ML-r2SCAN+rVV10 gives the (10-10) surface plane of Sc4GeO3 in P63/mmc, No. 194 a specific surface energy of 1.35 J/m².
ML-r²SCAN gives SrAg2SiSeO3 in P1 (remark: without LO-TO splitting) a highest optical phonon frequency at Γ of 906 cm⁻¹.
ML-HSEsol predicts that RbK3Os2O6 in P-3 has a predicted band gap E_g of 3.10 eV.
ML-RPBE predicts that the (100) surface plane of ScCuSn in P42nm, No. 102 has a ΔE_H (RPBE) of -0.58 eV.
ML-r2SCAN+rVV10 gives amorphous Ge88Zr12 oxide (remark: a learned potential made the glass) a material density of 3.82 g/cm³.
ML-r²SCAN gives the (101) surface plane of Cs2MgCu4 in Pnma, No. 62 an electron work function of 1.92 eV.
ML-r2SCAN+rVV10 with HSE06 band edges gives ZnO (11-20) [P63mc] grown on TiO2 (110) [P42/mnm] a valence band lineup (ZnO measured from TiO2) of 0.47 eV.
ML-HSE06 + SOC predicts that Ga0.5625Al0.4375As/In0.125Ga0.875As0.9375P0.0625, (001) orientation, at the in-plane lattice constant of GaAs (remark: this method failed a lab check) has a conduction band lineup (In0.125Ga0.875As0.9375P0.0625 measured from Al0.4375Ga0.5625As) of -0.48 eV.
ML-r²SCAN predicts that a-ZrO2 with a TiLa overlayer (remark: a learned potential made the glass) has a W_sep (unrelaxed) of 3.81 J/m².
ML-r2SCAN with HSE06's shift gives a-In–Ge–Se (5 at.% In, 46 at.% Ge and 49 at.% Se) (remark: a learned potential made the glass; this method failed a lab check) a predicted Tauc optical gap of 0.72 eV.
ML-r2SCAN+rVV10 with HSE06 band edges predicts that Ge (110) [Fd-3m] grown on Ba2CaWO6 (001) [I4/m] has a valence band lineup (Ge measured from Ba2CaWO6) of 3.44 eV.
ML-r2SCAN+U gives Zn17O4(AsO6)2(AsO4)4 in P2/m, No. 10 a formation energy per atom of -1.61 eV per atom.